Machine-learning estimates, not calculations

- HfRu(100) on a Cu$_{2}$ZnSnSe$_{4}$(100) substrate: ML-predicted r2SCAN+rVV10 (remark: this method failed a lab check: work of separation) work of separation 2.74 J/m²
- TiH$_{2}$(101) on a TaIr$_{3}$(111) substrate: ML-predicted r2SCAN+rVV10 work of separation 3.68 J/m²
- P-62m TaN(10-11) on P-421c Pd4S(001): ML-predicted r2SCAN+rVV10 work of separation 3.34 J/m²
- Fm-3m LaTe(100) on Fd-3m LaRu2(110): ML-predicted r2SCAN+rVV10 work of separation 2 J/m²
- Mg(10-11) on a CoSi(100) substrate: ML-predicted r2SCAN+rVV10 work of separation 2.36 J/m²
- YB$_{6}$(111) on a TaGe$_{2}$(0001) substrate: ML-predicted r2SCAN+rVV10 work of separation 2.43 J/m²
- Fm-3m ZrN(100) on I-42d SiO2(100): ML-predicted r2SCAN+rVV10 (remark: this method failed a lab check: work of separation) work of separation 2.15 J/m²
- NaYS$_{2}$(0001) on an Ag$_{3}$PSe$_{4}$(010) substrate: ML-predicted r2SCAN+rVV10 work of separation 0.45 J/m²
- Pnma Cr3C2(001) on Pn-3m Cu2O(110): ML-predicted r2SCAN+rVV10 (remark: this method failed a lab check: work of separation) work of separation 2.72 J/m²
- Fm-3m Mg2Sn(111) on R-3m Bi2Te2Se(0001): ML-predicted r2SCAN+rVV10 work of separation 0.45 J/m²
- Pm-3m CoAl(110) on P63mc CdBr2(0001): ML-predicted r2SCAN+rVV10 (remark: this method failed a lab check: work of separation) work of separation 0.19 J/m²
- LaRu$_{2}$(111) on a GaPO$_{4}$(0001) substrate: ML-predicted r2SCAN+rVV10 (remark: this method failed a lab check: work of separation) work of separation 3.26 J/m²
- KZnF$_{3}$(100) on a Si(111) substrate: ML-predicted r2SCAN+rVV10 work of separation 1.09 J/m²
- Pm-3n Nb3Pt(110) on C2/m BaBiO3(10-1): ML-predicted r2SCAN+rVV10 (remark: this method failed a lab check: work of separation) work of separation 4.16 J/m²
- Im-3m Nb(110) on Pm-3n V3Si(100): ML-predicted r2SCAN+rVV10 work of separation 4.41 J/m²
- TaN(10-11) [P-62m] on a Cu$_{2}$ZnSnS$_{4}$(100) substrate: ML-predicted r2SCAN+rVV10 (remark: this method failed a lab check: work of separation) work of separation 1.99 J/m²